Estimates for ideal, clean interfaces

YCuS2(001) [Pnma] covered by Ni2In3(0001) [P-3m1] / ML-r2SCAN+rVV10 (remark: this method failed a lab check: work of separation) / work of separation 0.8 J/m²
Ca2Si(001) [Pnma] covered by Ba3W2O9(01-12) [R-3c] / ML-r2SCAN+rVV10 / work of separation 0.9 J/m²
Pm-3m RuAl(110) on Fm-3m Cu(111) / ML-r2SCAN+rVV10 / work of separation 3.7 J/m²
C2/c LaNbO4(110) on P-3m1 CaMg2As2(10-11) / ML-r2SCAN+rVV10 / work of separation 0.8 J/m²
YIr2(100) [Fd-3m] covered by LaSn3(100) [Pm-3m] / ML-r2SCAN+rVV10 / work of separation 2.8 J/m²
NiAl(110) on PbF2(111) (fluorite structure) / ML-r2SCAN+rVV10 (remark: this method failed a lab check: a work of adhesion's change between two substrates) / work of separation 1.1 J/m²
Hf2Si(101) [I4/mcm] covered by PtGe2(010) [Pnnm] / ML-r2SCAN+rVV10 / work of separation 2.9 J/m²
C(100) [Fd-3m] covered by KF(100) [Fm-3m] / ML-r2SCAN+rVV10 / work of separation 0.3 J/m²